A fitted model's guesses for materials that may not exist (not calculations).

With ML-r2SCAN+rVV10 with HSE06 band edges, we obtain for CuInO2(11-20) (R-3m)/RbYS2(10-14) (R-3m) a VBM of CuInO2 relative to RbYS2 of 0.43 eV.